Estimates for ideal, clean interfaces

ML-estimated r²SCAN+rVV10 gives SrF$_{2}$(110) with a GdScO$_{3}$(001) overlayer a W$_{sep}$ of 1.2 J/m2. ML-estimated r²SCAN+rVV10 gives FePt(101) with a PtTe(0001) overlayer a W$_{sep}$ of 1.64 J/m2. ML-estimated r²SCAN+rVV10 gives ferroelectric orthorhombic ZrO$_{2}$(110) with a NdGa$_{2}$(10$\bar{1}$2) overlayer (remark: this method failed a lab check: work of separation) a W$_{sep}$ of 1.83 J/m2. ML-estimated r²SCAN+rVV10 predicts that Fddd TiSi2(001) on R-3m KNdS2(0001) (remark: this method failed a lab check: work of separation) has a W$_{sep}$ of 0.32 J/m2.